# Predictions of a model fitted to DFT for known or invented materials (not first-principles results)

## Ba2SiSe4 [Pnma]
ML-HSEsol results
estimated band gap E_g: 3.1 eV